ML estimates for materials that may not exist (not calculations):

Calculations on MoCrZr<sub>2</sub>O<sub>10</sub> [P1] with ML-HSE06 yield an estimated E<sub>g</sub> (direct) of 3.3 eV.